Q: What does ML-HSE06 give for K4YAg2RhF12 (P212121)?
A: The predicted band-gap energy is 4.08 eV.

Q: What does ML-HSE06 give for Yb2RhOsO6 (C2/m)?
A: The predicted band-gap energy is 0.18 eV.